Estimates, from a fitted model

# ML-estimated lattice constant c [Å]; ML-estimated melting point [K]; ML-estimated volume per atom [Å³/atom]; ML-estimated linear thermal expansion coefficient [10⁻⁶/K]; ML-estimated Debye temperature [kelvin]
Ru$_{0.57}$Rh$_{0.43}$ (P6$_{3}$/mmc, #194) 8.17, 2144, 13.63, 7.3, 500
GdMn$_{2}$GaSi (I4/mmm, #139) 9.18, 1493, 17.24, 13.7, 363
Mo$_{3}$C$_{8.64}$B$_{0.36}$S$_{22}$ (P$\bar{3}$, #147) 7.67, 562, 24.7, 21.8, 182
Lu$_{0.6}$Ce$_{0.4}$VO$_{4}$ (I4$_{1}$/amd, #141) 6.13, 2022, 13.60, 4.1, 394
Sr$_{2}$CuTe$_{0.27}$W$_{0.73}$O$_{6}$ (I4/m, #87) 8.47, 1894, 12.44, 11.1, 374
La$_{3}$Ni$_{2}$B$_{2}$N$_{2.813}$Li$_{0.087}$ (I4/mmm, #139) 16.58, 1790, 14.44, 10.9, 326
cobalt oxyfluoride (P4$_{2}$/mnm, #136) 4.558, 1298, 10.35, 10.9, 459
Mn$_{2.95}$Ga$_{0.7}$Si$_{0.3}$ (P6$_{3}$/mmc, #194) 4.871, 1344, 13.21, 16.6, 413
GeNO2Sm (P63/mcm) 7.91, 1841, 14.26, 6.8, 436
SrSi$_{2}$Pb$_{2}$ (P4/nmm, #129) 13.97, 953, 26.2, 16.1, 193
TbWMg$_{4}$Ge$_{2}$ (R$\bar{3}$m, #166) 10.32, 1463, 20.1, 13.1, 331
Ca$_{2}$CuSe$_{2}$Br$_{2}$ (I4/mmm, #139) 17.44, 1069, 25.7, 20.0, 192
La$_{2}$Cu$_{1.2525}$PtNi$_{0.4175}$ (P4/mbm, #127) 4.612, 1159, 22.4, 14.0, 180
YMo6S8 (R-3) 11.29, 1660, 18.00, 11.1, 345
BaIrGe$_{3}$ (I4mm, #107) 10.25, 1452, 21.0, 13.0, 270
SrNa$_{2}$V$_{2}$CuO$_{8}$ (P$\bar{3}$m1, #164) 7.50, 1348, 13.25, 11.9, 398
CeAsBr (I4$_{1}$md, #109) 10.60, 1481, 27.0, 18.3, 224
LiScTe$_{2}$ (R$\bar{3}$m, #166) 18.26, 1492, 25.8, 20.4, 232
LaRuPb (P63/mmc) 7.01, 1436, 24.2, 12.4, 191
EuFe$_{2}$As$_{1.4}$P$_{0.6}$ (I4/mmm, #139) 11.90, 1436, 17.77, 16.0, 264
Ba$_{4}$LiV$_{3}$O$_{12}$ (P6$_{3}$mc, #186) 12.55, 1595, 15.35, 15.7, 340
Li$_{8}$BiSn$_{2}$ (R$\bar{3}$m, #166) 19.00, 1067, 18.54, 30.1, 297
Bi$_{2}$Ti$_{2}$S$_{2}$O$_{5}$ (I4/mmm, #139) 12.68, 1365, 15.08, 11.2, 312
CoGa$_{6}$Te$_{2}$ (P$\bar{6}$2m, #189) 6.81, 839, 20.5, 15.7, 242